Estimated by a model fitted to DFT

1. film of RuO₂(100) on YB₂(112̄0): ML-predicted r²SCAN+rVV10 work of separation per unit area 5.2 J/m²
2. film of Gd₃BiO₃(201̄) on Nd₂O₃(0001): ML-predicted r²SCAN+rVV10 work of separation per unit area 1.34 J/m²